Fe4Ta2O11 (P-1, #2) was studied in ML-r2SCAN meta-GGA, where its average LTC at 300 K excluding isotope scattering, from r2SCAN Boltzmann transport calculations equals 4 W/(m·K). Within ML-r2SCAN+rVV10, Ba2MgAs2 (Cmc21, #36) (300 K) is found to have an isotopically pure lattice thermal conductivity of 2.2 W/(m·K).